Estimates, from a fitted model

Columns: ML-estimated in-plane lattice constant [Å]; ML-estimated enthalpy of formation from the elements [eV/at.]; ML-estimated shear modulus [gigapascals]
cubic InPPr₃ (Pm3̄m): 5.19, -0.9, 37.6
tetragonal DyFe₂IS₄ (P4/mmm): 5.82, -1.1, 17.2
Dy7Ge12Ni4Sn (P4/m): 9.0, -0.73, 49.9
Mo5Si1.15B1.85 (I4/mcm): 6.17, -0.42, 149
hexagonal Ag₆Nb₆Tb (P6/mmm): 5.83, 0.02, 54
EuSr0.92Ba0.08 (Fd-3m): 8.4, -0.09, 7.4
BaV2Ge2O (P4/mmm): 4.18, -1.1, 55
RbI0.9Cl0.1 (Fm-3m): 8.4, -1.7, 5.3
tetragonal La₀.₂Pr₁.₈Mn₂Se₂O₃ (I4/mmm): 4.18, -2.5, 44.1
tetragonal Ti₀.₆H₀.₄O₂ (I4₁/amd): 5.88, -2.1, 38.9
Hf2MnOs3.5Ni1.5B2 (P4/mbm): 9.5, -0.53, 135
tetragonal Br₆OPd₄ (P4₂/nmc): 8.6, -0.46, 10.3
hexagonal Ge₀.₈₆Sb₀.₁₄Au (P6₃/mmc): 5.63, -0.02, 22.8